Within ML-DFT-r2SCAN, the (10-10) surface of Ta2Ni3Ge (P63/mmc) is found to have a work function of 4.62 eV.
Within ML-DFT-r2SCAN, WSiS₅ (Pnma) is found to have an estimated band gap of 0.99 eV.